Surrogate-model predictions for possibly hypothetical materials (not simulated directly).

According to an ML model of the study of a defect (r²SCAN, against HSE06's band edges), Hᵢ in O7 Zr3 in Pc, monoclinic (remark: further charges may be stable) has a defect formation energy at mid-gap under the most favorable growth conditions of 0.5 eV.
According to ML-r²SCAN with HSE06 band edges, Bi vacancy in Ag2BiAlS4 in P63/m (in the growth that favours it most) (remark: further charges may be stable) has a defect formation energy at mid-gap of 1.1 eV.
At the ML-r²SCAN with HSE06 band edges level, Mg_Te in double perovskite Ba₂MgTeO₆ (Δμ at the growth limit of lowest defect ΔH_f) (remark: further charges may be stable) shows a defect formation energy at mid-gap of 3.8 eV.
According to ML-r²SCAN with HSE06 band edges, Mg on Ge's site in Be2GeSiAs4 in I-4 (in the growth that favours it most) (remark: further charges may be stable) has a defect formation energy at mid-gap of 1.2 eV.
According to ML-r²SCAN with HSE06 band edges, Hoᵢ in Ba2 O16 Zr7 in R3̄, rhombohedral (Δμ at the growth limit of lowest defect ΔH_f) (remark: further charges may be stable) has a defect formation energy at mid-gap of 0.3 eV.
At the ML-r²SCAN with HSE06 band edges level, Ca vacancy in Rb2Ca6Ge4O15 in P2/c (in the growth that favours it most) (remark: further charges may be stable) shows a defect formation energy at mid-gap of 1.0 eV.
At the ML-r²SCAN+rVV10 with HSE06 band edges level, Nb on Mo's site in Mo2Se3S in P3m1 (in the growth that favours it most) (remark: further charges may be stable) shows a defect formation energy at mid-gap of -0.3 eV.
At the ML-r²SCAN with HSE06 band edges level, P_Si in calcium magnesium disilicate (CaMgSi₂O₆) in C2/c, monoclinic (Δμ at the growth limit of lowest defect ΔH_f) (remark: further charges may be stable) shows a defect formation energy at mid-gap of 0.5 eV.
At the ML model of the study of a defect (r²SCAN+rVV10, against HSE06's band edges) level, Al on Sn's site in HfSnO3 in P21/c (remark: further charges may be stable) shows a defect formation energy at mid-gap under the most favorable growth conditions of 2.2 eV.
At the ML-r²SCAN with HSE06 band edges level, Cl_O in Mg1 O6 Sr1 Ta1 Y1 in P2₁, monoclinic (Δμ at the growth limit of lowest defect ΔH_f) (remark: further charges may be stable) shows a defect formation energy at mid-gap of 1.0 eV.
At the ML model of the study of a defect (r²SCAN+rVV10, against HSE06's band edges) level, Cr_In in In2 Si1 Te1 in I4̄2d, tetragonal (remark: further charges may be stable) shows a defect formation energy at mid-gap under the most favorable growth conditions of 2.0 eV.
At the ML-r²SCAN+rVV10 with HSE06 band edges level, v_Cd in Cd4 Hg1 Te5 in I4̄m2, tetragonal (Δμ at the growth limit of lowest defect ΔH_f) (remark: further charges may be stable) shows a defect formation energy at mid-gap of 1.1 eV.
At the ML-r²SCAN with HSE06 band edges level, v_As in Al4 As2 Ba1 O12 in I4/m, tetragonal (Δμ at the growth limit of lowest defect ΔH_f) (remark: further charges may be stable) shows a defect formation energy at mid-gap of 7.1 eV.
According to ML-r²SCAN with HSE06 band edges, Sr_Cu in cuprite red copper oxide (Δμ at the growth limit of lowest defect ΔH_f) (remark: further charges may be stable) has a defect formation energy at mid-gap of 2.2 eV.
According to ML-r²SCAN with HSE06 band edges, Mg_Ba in Ba1 F4 Mg1 in I4₁/a, tetragonal (Δμ at the growth limit of lowest defect ΔH_f) (remark: further charges may be stable) has a defect formation energy at mid-gap of 1.2 eV.
According to ML-r²SCAN with HSE06 band edges, Ho_Ca in γ-tricalcium orthophosphate (Δμ at the growth limit of lowest defect ΔH_f) (remark: further charges may be stable) has a defect formation energy at mid-gap of 0.3 eV.
According to ML-r²SCAN with HSE06 band edges, interstitial O in Ra2Ca4TiO8 in P-1 (in the growth that favours it most) (remark: further charges may be stable) has a defect formation energy at mid-gap of 0.9 eV.
At the ML model of the study of a defect (r²SCAN, against HSE06's band edges) level, Hᵢ in As1 Cd2 Ge2 P3 in C2, monoclinic (remark: further charges may be stable) shows a defect formation energy at mid-gap under the most favorable growth conditions of 1.3 eV.
According to ML-r²SCAN with HSE06 band edges, O vacancy in Si16C15O in Pm (in the growth that favours it most) (remark: further charges may be stable) has a defect formation energy at mid-gap of 1.1 eV.
According to ML-r²SCAN with HSE06 band edges, interstitial Cr in Cr2Si2O7 in C2/c (in the growth that favours it most) (remark: further charges may be stable) has a defect formation energy at mid-gap of 3.3 eV.
According to ML-r²SCAN with HSE06 band edges, Se vacancy in Sb2CdGeSeS3 in Cm (in the growth that favours it most) (remark: further charges may be stable) has a defect formation energy at mid-gap of 1.3 eV.
At the ML-r²SCAN+rVV10 with HSE06 band edges level, Dy on Ca's site in Ca3AsCl3 in Pm-3m (in the growth that favours it most) (remark: further charges may be stable) shows a defect formation energy at mid-gap of 0.2 eV.
According to ML-r²SCAN with HSE06 band edges, Sb_Ge in Ag4 Ge2 Hg1 S7 in Cc, monoclinic (Δμ at the growth limit of lowest defect ΔH_f) (remark: further charges may be stable) has a defect formation energy at mid-gap of 0.7 eV.
At the ML-r²SCAN with HSE06 band edges level, C_O in Al7 Ga1 O12 in R3̄, rhombohedral (Δμ at the growth limit of lowest defect ΔH_f) (remark: further charges may be stable) shows a defect formation energy at mid-gap of 5.4 eV.
According to ML-r²SCAN with HSE06 band edges, Zr_Ba in Ba1 O8 V2 Zr1 in P1̄, triclinic (Δμ at the growth limit of lowest defect ΔH_f) (remark: further charges may be stable) has a defect formation energy at mid-gap of 0.9 eV.
According to ML-r²SCAN+rVV10 with HSE06 band edges, N on S's site in SrYCuS3 in P21/c (in the growth that favours it most) (remark: further charges may be stable) has a defect formation energy at mid-gap of 2.5 eV.
At the ML model of the study of a defect (r²SCAN+rVV10, against HSE06's band edges) level, Liᵢ in Er2 Pb1 S4 in Pnma, orthorhombic (remark: further charges may be stable) shows a defect formation energy at mid-gap under the most favorable growth conditions of 0.2 eV.
According to an ML model of the study of a defect (r²SCAN+rVV10, against HSE06's band edges), Nb on As's site in InGaAs2 in P-4m2 (remark: further charges may be stable) has a defect formation energy at mid-gap under the most favorable growth conditions of 3.3 eV.
According to ML-r²SCAN with HSE06 band edges, Sb_Te in magnesium orthotellurate (Mg₃TeO₆) in R3̄, rhombohedral (Δμ at the growth limit of lowest defect ΔH_f) (remark: further charges may be stable) has a defect formation energy at mid-gap of 0.5 eV.
According to ML-r²SCAN+rVV10 with HSE06 band edges, Cuᵢ in Al1 Cu1 P2 S6 in P2₁, monoclinic (Δμ at the growth limit of lowest defect ΔH_f) (remark: further charges may be stable) has a defect formation energy at mid-gap of 1.2 eV.
According to ML-r²SCAN with HSE06 band edges, F on S's site in Ag2Al2SeS3 in C2 (in the growth that favours it most) (remark: further charges may be stable) has a defect formation energy at mid-gap of 1.6 eV.
According to ML-r²SCAN with HSE06 band edges, Sr_Ba in B1 Ba3 O3 P1 in P6₃/mmc, hexagonal (Δμ at the growth limit of lowest defect ΔH_f) (remark: further charges may be stable) has a defect formation energy at mid-gap of 0.1 eV.